Estimated by a model fitted to DFT

Crystal & Method & Remark & Interfacial work of separation [J/m²] \\
\hline
P42/mnm SnO2(100) on I41/amd ScVO4(101) & ML-predicted r2SCAN+rVV10 & - & 0.78 \\
Pm$\bar{3}$m RbHgF$_3$(110) on top of Fd$\bar{3}$m Si(110) & ML-predicted r2SCAN+rVV10 & - & 2.86 \\
P-3m1 SiTe2(0001) on Pnma Sb2S3(100) & ML-predicted r2SCAN+rVV10 & this method failed a lab check: work of separation & 0.21 \\
P-3m1 HfTe2(0001) on P63/mmc Ta2AlC(0001) & ML-predicted r2SCAN+rVV10 & - & 1.42 \\
F$\bar{4}$3m ErAuSn(110) on top of I4/mmm Ca$_4$P$_2$O(001) & ML-predicted r2SCAN+rVV10 & - & 1.34 \\
rock salt-type NbN(110) with a Co(0001) overlayer & ML-predicted r2SCAN+rVV10 & this method has passed no lab check, and failed one on pairs that react & 3.79 \\
F$\bar{4}$3m GaAs(111)B on top of P$\bar{3}$m1 CaMg$_2$Bi$_2$(0001) & ML-predicted r2SCAN+rVV10 & - & 1.22 \\
F-43m TmNiSb(100) on Fd-3m Si(100) & ML-predicted r2SCAN+rVV10 & - & 2.35 \\
Fm-3m Ag(111) on Pm-3m Ni3Ge(100) & ML-predicted r2SCAN+rVV10 & - & 3.34 \\
I4$_1$md NbP(001) on top of Fm$\bar{3}$m LaTe(100) & ML-predicted r2SCAN+rVV10 & - & 2.32 \\
Pm$\bar{3}$m ErMg(111) on top of Pm$\bar{3}$m HoTl(111) & ML-predicted r2SCAN+rVV10 & - & 2.65 \\
P4/mmm CoPt(101) on top of R$\bar{3}$m RbSmS$_2$(0001) & ML-predicted r2SCAN+rVV10 & this method failed a lab check: work of separation & 0.41 \\